Estimated by a model fitted to DFT

Crystal & Functional & Remark & Ideal work of separation [J/m2] \\
\hline
cubic ZrMo₂ (100)/C15 YRh₂ (100) & ML-estimated r2SCAN+rVV10 & - & 5.5 \\
TaN (10-11) [P-62m]/β′-NbRu (101) & ML-estimated r2SCAN+rVV10 & - & 4.03 \\
orthorhombic PbO (100)/monoclinic Te₂O₅ (001) & ML-estimated r2SCAN+rVV10 & - & 0.32 \\
orthorhombic Ti₃B₄ (001)/rhombohedral LiRhO₂ (0001) & ML-estimated r2SCAN+rVV10 & this method failed a lab check: work of separation & 1.61 \\
bcc Mo (100)/cubic Ba₂MgWO₆ (110) & ML-estimated r2SCAN+rVV10 & this method failed a lab check: work of separation & 1.79 \\
tetragonal NbP (103)/monoclinic TaS₃ (10-1) & ML-estimated r2SCAN+rVV10 & - & 0.56 \\
Pm-3m HfIr3(100) on I4/mmm TiAl3(001) & ML-estimated r2SCAN+rVV10 & - & 6.71 \\
Ca (001)/MgCO₃ (10−14) & ML-estimated r2SCAN+rVV10 & this method failed a lab check: a work of adhesion's change between two substrates & 0.66 \\
tetragonal Ta₅Ge₃ (110)/rhombohedral RbTmO₂ (10-14) & ML-estimated r2SCAN+rVV10 & this method failed a lab check: work of separation & 1.83 \\
Ce (001)/Ti-terminated Ti₂AlN (0001) & ML-estimated r2SCAN+rVV10 & this method has passed no lab check, and failed one on pairs that react & 2.9 \\
Pd(111) on WSi-ended W5Si3(110) (W5Si3 structure) & ML-estimated r2SCAN+rVV10 & this method has passed no lab check, and failed one on pairs that react & 4.75 \\
hcp Os (0001)/rhombohedral Sr₃P₂O₈ (01-12) & ML-estimated r2SCAN+rVV10 & this method failed a lab check: work of separation & 0.93 \\
P63/mmc Sr(0001) on P42/mnm GeO2(100) & ML-estimated r2SCAN+rVV10 & this method failed a lab check: work of separation & 2.07 \\
D022 NbGa₃ (001)/NaCl-type TbTe (100) & ML-estimated r2SCAN+rVV10 & - & 1.58 \\
Fm-3m NiSi2(111) on P-3m1 Ag2BaS2(0001) & ML-estimated r2SCAN+rVV10 & this method failed a lab check: work of separation & 1.12 \\
cubic Laves phase ZrW₂ (110)/cubic La₂Hf₂O₇ (110) & ML-estimated r2SCAN+rVV10 & this method failed a lab check: work of separation & 1.57 \\
Cmc21 Bi2SiO5(100) on R-3m La2GeI2(0001) & ML-estimated r2SCAN+rVV10 & - & 0.21 \\
Zr (0001)/LaScO₃ (100) & ML-estimated r2SCAN+rVV10 & this method failed a lab check: a work of adhesion's change between two substrates & 2.16 \\
orthorhombic P (010)/trirutile MgTa₂O₆ (100) & ML-estimated r2SCAN+rVV10 & - & 0.25 \\
CsCl-type NdHg (110)/orthorhombic Zr₃AlN (010) & ML-estimated r2SCAN+rVV10 & - & 2.67 \\
perovskite GdGaO₃ (100)/orthorhombic GaO₂H (100) & ML-estimated r2SCAN+rVV10 & - & 1.4 \\
Fm-3m Al(111) on I-42m Cu2ZnGeS4(110) & ML-estimated r2SCAN+rVV10 & this method failed a lab check: work of separation & 0.87 \\
tetragonal Sm₂O₂Te (103)/trigonal CaMg₂As₂ (10-11) & ML-estimated r2SCAN+rVV10 & - & 0.89 \\
Fd-3m LaMg2(100) on Fm-3m Rh2P(100) & ML-estimated r2SCAN+rVV10 & - & 3.91 \\
Al (111)/TaN-terminated tungsten carbide-structured TaN (10−11) & ML-estimated r2SCAN+rVV10 & this method has passed no lab check, and failed one on pairs that react & 2.92 \\
hexagonal Ti (0001)/rhombohedral La₂GeI₂ (0001) & ML-estimated r2SCAN+rVV10 & this method failed a lab check: work of separation & 0.74 \\
α-B₆O (0001)/rhombohedral KErTe₂ (0001) & ML-estimated r2SCAN+rVV10 & - & 0.56 \\
Pd(001) on Mo2C(111) (ζ-Fe2N structure) & ML-estimated r2SCAN+rVV10 & this method has passed no lab check, and failed one on pairs that react & 4 \\
orthorhombic MoP₂ (111)/tetragonal NbP (103) & ML-estimated r2SCAN+rVV10 & - & 2.01 \\
Cmcm ZrGe2(021) on R-3m SrSn2As2(0001) & ML-estimated r2SCAN+rVV10 & - & 0.77 \\
NaTl-type LiGa (110)/orthorhombic LaYO₃ (001) & ML-estimated r2SCAN+rVV10 & this method failed a lab check: work of separation & 1.51 \\
cubic PbSe (100)/hexagonal CdS (11-20) & ML-estimated r2SCAN+rVV10 & - & 0.41 \\